Machine-learning estimates for real and hypothetical materials (not first-principles results).

ML-HSE06+SOC predicts that GaAs/ZnSe0.6875Te0.3125 on GaAs0.125P0.875(001) (remark: this method failed a lab check) has a band offset VBM(GaAs) − VBM(ZnSe0.6875Te0.3125) of 0.34 eV. ML-HSE06+SOC gives Zn0.3125Cd0.6875Se/Hg0.375Cd0.625S0.25Te0.75 on CdTe(001) (remark: this method failed a lab check) a band offset VBM(Zn0.3125Cd0.6875Se) − VBM(Hg0.375Cd0.625S0.25Te0.75) of -0.40 eV. ML-HSE06+SOC predicts that the SiGe (93.75% Ge)/SiGe (43.75% Ge) heterojunction on a (001) Si0.9375Ge0.0625 substrate (remark: this method failed a lab check) has a band offset VBM(Si0.0625Ge0.9375) − VBM(Si0.5625Ge0.4375) of 0.53 eV. ML-HSE06+SOC gives the InGaSb (31.25% In)/In0.5Al0.5P0.4375Sb0.5625 heterojunction on a (110) AlSb substrate (remark: this method failed a lab check) a band offset VBM(In0.3125Ga0.6875Sb) − VBM(In0.5Al0.5P0.4375Sb0.5625) of 0.55 eV. ML-HSE06+SOC gives the zinc selenide/AlGaAs (93.75% Al) heterojunction on a (001) Cd0.375Mg0.625S substrate (remark: this method failed a lab check) a band offset VBM(ZnSe) − VBM(Al0.9375Ga0.0625As) of -0.49 eV. ML-HSE06+SOC gives the In0.3125Al0.6875As0.75P0.25/In0.0625Al0.875Ga0.0625As heterojunction on a (001) GaAs substrate (remark: this method failed a lab check) a band offset VBM(In0.3125Al0.6875As0.75P0.25) − VBM(In0.0625Al0.875Ga0.0625As) of 0.07 eV. ML-HSE06+SOC predicts that Zn0.8125Cd0.1875S0.25Se0.75/GaAs on Si(001) (remark: this method failed a lab check) has a band offset VBM(Zn0.8125Cd0.1875S0.25Se0.75) − VBM(GaAs) of -0.99 eV. ML-HSE06+SOC gives AlAs0.75Sb0.25/ZnSe on GaAs(001) (remark: this method failed a lab check) a band offset VBM(AlAs0.75Sb0.25) − VBM(ZnSe) of 1.00 eV.